This document contains no calculations or measurements, only machine-learned estimates of what each named method would give. Some random noise has been added.

The surrogate r2SCAN functional places the work of adhesion (energy per area to part the interface into relaxed surfaces, leaving the impurity where the energy is lower) for a film of In(101) on Nb-ended 211 MAX-type Nb2AlC(0001) with 4.0e14 atoms/cm² of C at the interface (remark: not checked against measurements) at about 2.09 J/m².
Result for the Bi(0001)/niobium monoxide-type NbO(110) interface after the addition of an amount of Mn equivalent to 0.83 ML (remark: this method has passed no lab check, and failed one on pairs that react), surrogate r2SCAN+rVV10 level, interfacial work of separation: 2.04 J/m2.
Evaluating the relaxed separation work (lower of the values for leaving the impurity on the film or on the substrate) for the interface between Rh(001) and ZrSiO4(101) (zircon structure) containing P at an areal density of 5.1 nm^-2 (remark: not checked against measurements) with surrogate r2SCAN gives 0.85 J/m².
For an overlayer of Al(001) on ZrO2(100) (polar orthorhombic hafnia structure) with 7.8e14 atoms/cm² of S at the buried interface (remark: not checked against measurements), the work of separation (relaxed separated slabs minus the joined interface, per unit area, with the impurity on its preferred side) at the surrogate r2SCAN level of theory is about 0.6 J/m².
The surrogate r2SCAN functional places the separation energy per unit area (after relaxation, impurity kept on the side that minimizes the energy) for the interface between Pd(111) and CaO(110) (rock salt structure) containing C at a dose of 3.1e14 cm^-2 (remark: not checked against measurements) at 1.9 J/m².
In this work, the work of separation for TiN(001) on Si-ended A15-type V3Si(111) with H at an areal density of 11.5 nm^-2 where the two meet (remark: this method has passed no lab check, and failed one on pairs that react) at the surrogate r2SCAN+rVV10 level is 1.43 J/m2.
Result for Cu(111) in contact with MoSi-ended A15-type Mo3Si(001) across an interface containing 1.1e15 O atoms per square centimetre (remark: this method has passed no lab check, and failed one on pairs that react), surrogate r2SCAN+rVV10 level, separation energy per unit area (after relaxation, impurity kept on the side that minimizes the energy): about 1.45 J/m².
For Au(001) on HfO2(-111) (baddeleyite structure) with B at 2/3 monolayer coverage where the two meet (remark: this method failed a lab check: a work of adhesion's change between two substrates), the surrogate r2SCAN+rVV10 work of separation after relaxation is 1.5 J/m2.
Using surrogate r2SCAN, we find that the relaxed work of separation (cost per unit area of detaching the film, with the impurity on the more favourable face) for the TiN(001)/Nb2O5(111) (B-type pentoxide structure) boundary decorated with B at a coverage of 0.59 ML (remark: not checked against measurements) is 0.7 J/m2.
The short answer is that the surrogate r2SCAN relaxed separation work (lower of the values for leaving the impurity on the film or on the substrate) for TiN(001) on rock salt-type TaN(001) with 9.1 atoms/nm² of Cl between them (remark: not checked against measurements) is about 0.8 J/m².
Surrogate r2SCAN+rVV10 puts the relaxed interfacial work of separation for an interface holding 5.4 atoms of C per square nanometre between Zn(0001) and YF3(010) (β-YF3 structure) (remark: this method failed a lab check: a work of adhesion's change between two substrates) at 0.17 J/m².
The surrogate r2SCAN+rVV10 prediction for the work of separation after relaxation of a layer of Cu(111) on a substrate of rutile-type TiO2(110) with Ti at an areal density of 3.9 nm^-2 sandwiched between them (remark: this method failed a lab check: a work of adhesion's change between two substrates) is 1.35 J/m2.
Checked the surrogate r2SCAN+rVV10 work of separation after relaxation for the interface between Sb(0001) and Nb-ended aluminium diboride-type NbB2(0001) containing H impurities at 3.7e14 cm⁻² (remark: this method has passed no lab check, and failed one on pairs that react) and got 1.6 J/m².
In surrogate r2SCAN, the relaxed work of separation (impurity left on the energetically preferred surface) associated with Sr(111) in contact with Al-ended V2AlC(0001) (211 MAX structure) across an interface containing O at an areal density of 4.4 nm^-2 (remark: not checked against measurements) is 0.6 J/m2.
Based on surrogate r2SCAN+rVV10, the work of separation (relaxed, with the impurity staying on whichever surface gives the lower energy) for Al3Sc(111) bonded to fluorite-type CaF2(111) with Cl at 9.0 atoms per nm² in between (remark: this method failed a lab check: a work of adhesion's change between two substrates) is estimated at 0.45 J/m2.
The predicted relaxed adhesion energy (work per area to split the interface, minimized over which surface keeps the impurity) for an interface holding 6.8 atoms of Si per square nanometre between Au(001) and C-ended WC(0001) (tungsten carbide structure) (remark: not checked against measurements), using surrogate r2SCAN, is about 1.53 J/m².
According to surrogate r2SCAN, the work of separation after relaxation for the Sb(0001)/MnP-type NiSi(011) interface after the addition of 1.0e15 S atoms per square centimetre (remark: not checked against measurements) equals 0.03 J/m2.
